Q: What does ML-r2SCAN with HSE06 band edges give for vanadium at the gallium position in GaAgSiS4 (I-4) (remark: further charges may be stable)?
A: The transition level above valence band (0/-1) is 2.70 eV.

Q: What does ML-r2SCAN with HSE06 band edges give for interstitial Lu in Lu3FeO6 (R-3) (remark: further charges may be stable)?
A: The transition level above valence band (0/-1) is 3.73 eV.

Task: estimate the ML-HSE06 result for nitrogen at the oxygen position in VLuO4 (I4_1/a) (remark: further charges may be stable).
Answer: transition level above valence band (0/-1) 2.08 eV

Q: What does ML-HSE06 give for fluorine at the oxygen position in benitoite-type BaSi4O9 (remark: further charges may be stable)?
A: The transition level above valence band (0/-1) is 5.14 eV.

Q: What does ML-HSE06 give for cesium at the nitrogen position in WN2 (P6_3/mmc) (remark: further charges may be stable)?
A: The transition level above valence band (0/-1) is 1.46 eV.

Task: estimate the ML-r2SCAN with HSE06 band edges result for phosphorus on the oxygen site in MgYPO (R-3m) (remark: further charges may be stable).
Answer: transition level above valence band (0/-1) 0.43 eV

Task: estimate the ML-HSE06 result for Al on Sn's site in MgCdSn2As4 (I-4) (remark: further charges may be stable).
Answer: transition level above valence band (0/-1) 0.02 eV

Q: What does ML-HSE06 give for aluminum at the tin position in SnBa3O5 (P4/ncc) (remark: further charges may be stable)?
A: The transition level above valence band (0/-1) is 0.78 eV.

Task: estimate the ML-r2SCAN with HSE06 band edges result for lithium at the zinc position in ZnBaAsF (P2_12_12_1) (remark: further charges may be stable).
Answer: transition level above valence band (0/-1) 0.06 eV

Q: What does ML-HSE06 give for silicon on the nitrogen site in Si3N4 (Fd-3m) (remark: further charges may be stable)?
A: The transition level above valence band (0/-1) is 3.63 eV.

Q: What does ML-r2SCAN with HSE06 band edges give for a copper-site vacancy in Mg2CuSbS4 (Pmn2_1) (remark: further charges may be stable)?
A: The transition level above valence band (0/-1) is 0.28 eV.

Task: estimate the ML-r2SCAN with HSE06 band edges result for an antimony-site vacancy in FeSbTe (P2_1/c) (remark: further charges may be stable).
Answer: transition level above valence band (0/-1) 0.66 eV

Task: estimate the ML-HSE06 result for germanium at the boron position in B44C3 (P1) (remark: further charges may be stable).
Answer: transition level above valence band (0/-1) 2.04 eV

Task: estimate the ML-DD-RSH-CAM result for tellurium on the zinc site in Zn3TeS2 (Cc) (remark: further charges may be stable).
Answer: transition level above valence band (0/-1) 2.05 eV

Task: estimate the ML-HSE06 result for N on O's site in Li2FeO2 (Immm) (remark: further charges may be stable).
Answer: transition level above valence band (0/-1) 1.47 eV

Task: estimate the ML-HSE06 result for P on N's site in Li3BN2 (P21/c) (remark: further charges may be stable).
Answer: transition level above valence band (0/-1) 4.27 eV

Task: estimate the ML-r2SCAN with HSE06 band edges result for carbon at the selenium position in SnMgAg2Se4 (Pmn2_1) (remark: further charges may be stable).
Answer: transition level above valence band (0/-1) 0.74 eV

Task: estimate the ML-HSE06 result for a lead-site vacancy in PbIn2O5 (Cmcm) (remark: further charges may be stable).
Answer: transition level above valence band (0/-1) 1.71 eV

Task: estimate the ML-r2SCAN with HSE06 band edges result for C on P's site in ZnSnP2 (I-42d) (remark: further charges may be stable).
Answer: transition level above valence band (0/-1) 0.02 eV

Task: estimate the ML-HSE06 result for N on O's site in Ba2SiO4 (Pnma) (remark: further charges may be stable).
Answer: transition level above valence band (0/-1) 2.72 eV

Task: estimate the ML-r2SCAN+rVV10 with HSE06 band edges result for selenium on the zinc site in Zn4TeSe3 (R3m) (remark: further charges may be stable).
Answer: transition level above valence band (0/-1) 0.97 eV

Task: estimate the ML-HSE06 result for Mn on Sc's site in Zn3ScGaO6 (R3m) (remark: further charges may be stable).
Answer: transition level above valence band (0/-1) 2.36 eV

Q: What does ML-DD-RSH-CAM give for S vacancy in BaSrZnSe2S (P1) (remark: further charges may be stable)?
A: The transition level above valence band (0/-1) is 3.23 eV.

Q: What does ML-r2SCAN with HSE06 band edges give for oxygen at the arsenic position in Al3Ge2As3 (R3m) (remark: further charges may be stable)?
A: The transition level above valence band (0/-1) is 0.51 eV.

Q: What does ML-r2SCAN with HSE06 band edges give for an oxygen self-interstitial in RuZr2O6 (Pbcn) (remark: further charges may be stable)?
A: The transition level above valence band (0/-1) is 1.24 eV.

Task: estimate the ML-HSE06 result for nitrogen at the sulfur position in BeS (F-43m) (remark: further charges may be stable).
Answer: transition level above valence band (0/-1) 0.40 eV

Task: estimate the ML-HSE06 result for an oxygen self-interstitial in H3O5AgSe (Pna2_1) (remark: further charges may be stable).
Answer: transition level above valence band (0/-1) 1.27 eV

Task: estimate the ML-HSE06 result for silicon at the boron position in Tl3BSe3 (P2_1/m) (remark: further charges may be stable).
Answer: transition level above valence band (0/-1) 0.75 eV

Q: What does ML-DD-RSH-CAM give for a hydrogen-site vacancy in C7H14ClN10LaO6 (P-1) (remark: further charges may be stable)?
A: The transition level above valence band (0/-1) is 3.22 eV.

Q: What does ML-r2SCAN with HSE06 band edges give for carbon at the phosphorus position in CdGeP2 (I-42d) (remark: further charges may be stable)?
A: The transition level above valence band (0/-1) is 0.02 eV.

Task: estimate the ML-HSE06 result for B on O's site in SrIn2O4 (Pnma) (remark: further charges may be stable).
Answer: transition level above valence band (0/-1) 3.05 eV

Q: What does ML-HSE06 give for nitrogen at the oxygen position in Bi7ZrSb7O23 (C2) (remark: further charges may be stable)?
A: The transition level above valence band (0/-1) is 0.79 eV.